Approximate values from a learned model for real and hypothetical materials.

Within ML-r2SCAN, amorphous Ge39S18Te30Se13 (remark: a learned potential made the glass) is found to have a static dielectric constant of 16.9.

Within ML-r2SCAN, a-TiO2–Nb2O5 (73.4 mol% TiO2, 26.6 mol% Nb2O5) (remark: a learned potential made the glass) is found to have a static dielectric constant of 28.7.

Within ML-r2SCAN, a-ZrO2–SiO2 (55 mol% ZrO2, 45 mol% SiO2) (remark: a learned potential made the glass) is found to have a static dielectric constant of 11.9.

Within ML-r2SCAN, a-Sc63H37 (at.%, density 2.391 g/cm³) (remark: a learned potential made the glass) is found to have a static dielectric constant of 15.3.

amorphous Sb17In15Ge7Se61 was studied in ML-r2SCAN (remark: a learned potential made the glass), where its static dielectric constant equals 21.1.

Within ML-r2SCAN, a-Ta22Ga21Ge9Sb48 (at.%) (remark: a learned potential made the glass) is found to have a static dielectric constant of 22.8.

a-La0.68Ta0.32O1.51N0.21 was studied in ML-r2SCAN (remark: a learned potential made the glass), where its static dielectric constant equals 23.9.

amorphous Si62B32Zr6 oxynitride with 49% N was studied in ML-r2SCAN (remark: a learned potential made the glass), where its static dielectric constant equals 6.21.

Within ML-r2SCAN, amorphous Si51La49 oxide (remark: a learned potential made the glass) is found to have a static dielectric constant of 13.8.

Within ML-r2SCAN, a-B2O3–ZrO2–SiO2 (37.9 mol% B2O3, 33.1 mol% ZrO2, 29 mol% SiO2) (remark: a learned potential made the glass) is found to have a static dielectric constant of 6.77.

Within ML-r2SCAN, a-TiO2–Sc2O3–HfO2 (75.7 mol% TiO2, 13 mol% Sc2O3, 11.3 mol% HfO2) (remark: a learned potential made the glass) is found to have a static dielectric constant of 27.1.

a-HfO2–Nb2O5–Ta2O5 (69.3 mol% HfO2, 25.5 mol% Nb2O5, 5.2 mol% Ta2O5) was studied in ML-r2SCAN (remark: a learned potential made the glass), where its static dielectric constant equals 19.9.

a-TiO2–Nb2O5–In2O3 (71 mol% TiO2, 19.4 mol% Nb2O5, 9.7 mol% In2O3) was studied in ML-r2SCAN (remark: a learned potential made the glass), where its static dielectric constant equals 26.7.

a-SiO2–B2O3–ZnO–Al2O3 (57 mol% SiO2, 28.5 mol% B2O3, 10.6 mol% ZnO, 4 mol% Al2O3) was studied in ML-r2SCAN (remark: a learned potential made the glass), where its static dielectric constant equals 4.24.

Within ML-r2SCAN, a-Nb2O5–SiO2 (78.6 mol% Nb2O5, 21.4 mol% SiO2) (remark: a learned potential made the glass) is found to have a static dielectric constant of 19.9.

a-Ga20Ge50As19Sb11 (at.%) was studied in ML-r2SCAN (remark: a learned potential made the glass), where its static dielectric constant equals 22.5.